Values estimated by a neural network for materials that may not exist (not first-principles results):

crystal  symmetry  system  theory  remark  result
ZnGa2S4 (zinc thiogallate)  Fd-3m, no. 227  S(i)  ML-r²SCAN with HSE06 band edges  further charges may be stable  (0/+) thermodynamic transition level above the valence band edge 0.9 eV
(001) CoN7Pr2Tm6 surface  P4/mmm, no. 123  -  ML-r²SCAN+rVV10  -  work function 2.2 eV
Fm-3m Rh(111) on P63/mmc InGaO3(0001)  -  -  ML-r²SCAN+rVV10 with HSE06 band edges  this method failed a lab check  Schottky barrier Φn 0.5 eV
palladium(111) deposited on aluminum phosphate (10−12) (berlinite structure)  -  -  ML-r²SCAN+rVV10  this method failed a lab check  reversible work per unit area to separate the interface into two free surfaces 0.7 J/m^2
As4Be2GeSi  I-4, no. 82  In(Ge)  ML-r²SCAN with HSE06 band edges  further charges may be stable  (-/0) thermodynamic transition level above the valence band edge 0.0 eV
BL HgCaAsBr  -  -  ML-r²SCAN+rVV10  this method failed a lab check  energy per unit area required to separate the layers 0.31 J/m^2
a-Zr0.34Hf0.26Bi0.26Si0.14O1.87  -  -  ML-r2SCAN  a learned potential made the glass  low-frequency dielectric constant 20
amorphous Si78Ni22 oxynitride with 43% N  -  -  ML-r²SCAN+rVV10  a learned potential made the glass  density (d) 3.0 g/cm³
Co with Y in solid solution (900 K)  -  -  ML-r2SCAN  -  GB segregation free energy -1.5 eV
BBaScSe4  P21/m, no. 11  -  ML-r²SCAN+rVV10  -  bulk modulus 46 GPa
a-As20Ge47La20Se13  -  -  ML-r²SCAN+rVV10  a learned potential made the glass  modulus of elasticity in tension 54 GPa
Al4O7Sn  Pmn21, no. 31  Co(i)  an ML model of the study of a defect (r²SCAN, against HSE06's band edges)  further charges may be stable  defect formation energy for a midgap Fermi level, minimized over the allowed atomic chemical potentials 1.6 eV